Task: estimate the ML-hybrid DFT (HSE06) result for BaNi2O3 [Pna2_1].
Answer: predicted band gap 3.27 eV

Q: What does ML-hybrid DFT (HSE06) give for BiAsSe3 [P4/mmm]?
A: The predicted band gap is 0.21 eV.

Task: estimate the ML-hybrid DFT (HSE06) result for Pb5Ti5S14 [P1].
Answer: predicted band gap 0.86 eV

Q: What does ML-hybrid DFT (HSE06) give for HgH4TeO6 [Pna2_1]?
A: The predicted band gap is 3.86 eV.

Task: estimate the ML-hybrid DFT (HSE06) result for Po2Br2 [Aea2].
Answer: predicted band gap 0.98 eV

Task: estimate the ML-hybrid DFT (HSE06) result for Sc5NS4 [I4/mmm].
Answer: predicted band gap 0.00 eV

Task: estimate the ML-hybrid DFT (HSE06) result for KHPo [Amm2].
Answer: predicted band gap 0.11 eV

Q: What does ML-HSEsol give for Y3AlS6 [Cmc2_1]?
A: The predicted band gap is 3.16 eV.

Task: estimate the ML-GW (G0W0@r²SCAN) result for cubic K2MnF6.
Answer: predicted band gap 8.11 eV

Task: estimate the ML-HSE06 with spin-orbit coupling result for ordered CaMgZn0.5Hg0.5Sb2 [P1].
Answer: predicted band gap 0.54 eV

Q: What does ML-hybrid DFT (HSE06) give for Ce3RuO8 [Immm]?
A: The predicted band gap is 1.89 eV.

Task: estimate the ML-hybrid DFT (HSE06) result for Ba6Pd2As [C2/m].
Answer: predicted band gap 0.00 eV

Q: What does ML-hybrid DFT (HSE06) give for Cu2TiO5 [Pnnm]?
A: The predicted band gap is 1.74 eV.

Task: estimate the ML-GW (G0W0@r²SCAN) result for Ca2GeB2O7 [P-1].
Answer: predicted band gap 7.65 eV

Task: estimate the ML-hybrid DFT (HSE06) result for VSb3(PO4)4 [Pm].
Answer: predicted band gap 2.58 eV

Q: What does ML-hybrid DFT (HSE06) give for ordered LaCe2Te1.5Se0.75S0.75 [P1]?
A: The predicted band gap is 0.00 eV.